cubic ZrB₁₂(111)/SiO₂(110) [I4̄2d] interface by ML-r2SCAN+rVV10 with HSE06 band edges (remark: this method failed a lab check) => n-type Schottky barrier 3.1 eV
ML PbI₂/ZrC(100) by ML-r2SCAN+rVV10 => unrelaxed work of separation W_sep 0.3 J/m²
amorphous Hf56Nb29Si15 oxide by ML-r2SCAN (remark: a learned potential made the glass) => total dielectric constant (electronic + ionic) 16
Y₂₇AsP₅₃ [P6̄m2, No. 187] by ML-r2SCAN => predicted band gap 0.0 eV
TiPS₃ [Pna2₁, No. 33] by ML-r2SCAN => predicted band gap 0.3 eV
stannite-type Ag2ZnGeS4, Pr-on-Ag substitution, under the most favorable growth conditions for the defect by ML-r2SCAN with HSE06 band edges (remark: further charges may be stable) => E_form (EF at midgap) 2.3 eV
Mg₆OsRuO₁₀ [R3̄m, No. 166] by ML-HSE06 => predicted band gap 1.4 eV
cubic Ge(100)/cubic RuGe(100) by ML-r2SCAN+rVV10 with HSE06 band edges => valence-band edge of Ge above that of RuGe 0.2 eV
IrSn2 on Si(110) by ML-r2SCAN => interface energy per unit area 0.6 J/m²
Fm-3m CoSi2(111) on P63/mmc WS2(0001) by ML-r2SCAN+rVV10 (remark: this method failed a lab check) => work of interfacial separation 0.4 J/m²
amorphous Mg54Al46 oxide by ML-r2SCAN (remark: a learned potential made the glass) => ΔEf -3.0 eV atom⁻¹
half-Heusler NbFeSb(110)/rhombohedral TlSbTe₂(101̄4) by ML-r2SCAN+rVV10 with HSE06 band edges => valence-band edge of NbFeSb above that of TlSbTe₂ -0.3 eV
PbHf(LaO3)2 [R-3], temperature: 300 by ML-r2SCAN => κL (avg., isotopically pure, 300 K, r2SCAN-BTE) 1.7 W/m-K
antimony sulfoiodide [Pnma, No. 62] by ML-r2SCAN+rVV10 (remark: without LO-TO splitting) => ω_max(Γ) 322 cm-1
Ba₂Ca₃Sb₆O₁₄ [P1̄, No. 2], at 300 K by ML-r2SCAN => κL (isotopically pure) 1.3 W/m-K
a-ZrO₂-ZnO-SnO₂-Al₂O₃ (42.3 mol% ZnO, 9.3 mol% SnO₂ and 3.1 mol% Al₂O₃, balance ZrO₂) by ML-r2SCAN+rVV10 (remark: a learned potential made the glass) => volumetric mass density 5.5 g/cm³
RaGa₂Se₂S₂ [Cccm, No. 66], at 300 K by ML-r2SCAN+rVV10 => κL (isotopically pure) 2.8 W/m-K
C12H14CaN4O8 [C2/c], (111) surface by ML-r2SCAN => valence band maximum below the vacuum level 6.0 eV
K6LuHfZn3F21 [P-1] by ML-r2SCAN => bulk modulus B0 43 GPa
BaWCo3 [P21/c] by ML-HSE06 => predicted band gap 0.0 eV
Sr3Hf3Ni2Pd [Cm], (310) surface by ML-r2SCAN => surface formation energy 0.8 J/m²
tetragonal LaOCl(001)/rhombohedral GeSb₂Te₄(0001) by ML-r2SCAN+rVV10 with HSE06 band edges => valence-band edge of LaOCl above that of GeSb₂Te₄ -3.3 eV
PrScSiO₅ [P1̄, No. 2], V_O by ML-r2SCAN with HSE06 band edges (remark: further charges may be stable; 4f levels left out) => transition level ε(0/+) measured from the VBM 4.4 eV
Zr₅₀B₂₇Ta₂₃ metallic glass by ML-r2SCAN (remark: a learned potential made the glass) => volumetric mass density 8.6 g/cm³